C₇H₅ClO₃ (space group P2₁/c, No. 14) was studied in ML-DFT-r2SCAN, where its enthalpy of formation equals -0.35 eV/atom.